| compound | space group | case | theory | work function [eV] |
|---|---|---|---|---|
| Sc2Ta3Co2Ag4Mo3 | I4/mmm | (100) surface | ML-r2SCAN meta-GGA | 4.0 |